formula  method  closest atomic contact across the interface [angstrom]
Pm-3m BaZrO3(110) on P6/mmm HfB2(10-11)  ML-r2SCAN+rVV10  1.5